Compound, Method, Remark, p-type Schottky barrier [eV]
Be2Fe contact on Si(110), ML-r²SCAN with HSE06 band edges, this method failed a lab check, 0.69
MgIr2 on F-terminated diamond(110), ML-r²SCAN with HSE06 band edges, this method failed a lab check, 4.42
ScAl3 on AlN(000-1), ML-r²SCAN with HSE06 band edges, this method failed a lab check, 3.87
YB2 contact on β-Ga2O3(100), ML-r²SCAN with HSE06 band edges, this method failed a lab check, 4.13
YGa6 contact on AlGaSb2(001), ML-r²SCAN with HSE06 band edges, this method failed a lab check, 0.56
NiSb contact on InAlAs2(001), ML-r²SCAN with HSE06 band edges, this method failed a lab check, 0.70
HfOs contact on InAlP2(110), ML-r²SCAN with HSE06 band edges, this method failed a lab check, 1.31
Ni4B3 contact on InAlAs2(001), ML-r²SCAN with HSE06 band edges, this method failed a lab check, 0.77
Hf5Ge3 contact on O-terminated diamond(100), ML-r²SCAN with HSE06 band edges, this method failed a lab check, 2.21
YIr2 on 6H-SiC(0001), ML-r²SCAN with HSE06 band edges, this method failed a lab check, 1.69
TaNi2Ga contact on BeTe(110), ML-r²SCAN with HSE06 band edges, this method failed a lab check, 0.67
RhO2 on SiGe(110), ML-r²SCAN with HSE06 band edges, this method failed a lab check, 0.29
YTe contact on N-terminated diamond(111), ML-r²SCAN with HSE06 band edges, this method failed a lab check, 4.45
YPt2 contact on CdSe(0001), ML-r²SCAN with HSE06 band edges, this method failed a lab check, 1.91
Yb3Ge5 contact on Si(110), ML-r²SCAN with HSE06 band edges, this method failed a lab check, 0.56
La3Sn7 on AlN(0001), ML-r²SCAN with HSE06 band edges, this method failed a lab check, 3.43
YSb on Ge(001), ML-r²SCAN with HSE06 band edges, this method failed a lab check, 0.29
TaRh3 contact on N-terminated diamond(111), ML-r²SCAN with HSE06 band edges, this method failed a lab check, 3.70
AuCu contact on O-terminated diamond(100), ML-r²SCAN with HSE06 band edges, this method failed a lab check, 2.28
ZrZn contact on AlN(0001), ML-r²SCAN with HSE06 band edges, this method failed a lab check, 3.07
HfSn on ZnO(0001), ML-r²SCAN with HSE06 band edges, this method failed a lab check, 3.28
YIn on InGaP2(110), ML-r²SCAN with HSE06 band edges, this method failed a lab check, 1.05
ScSi contact on O-terminated diamond(110), ML-r²SCAN with HSE06 band edges, this method failed a lab check, 2.06
PtGe2 contact on AlGaN2(000-1), ML-r²SCAN with HSE06 band edges, this method failed a lab check, 2.00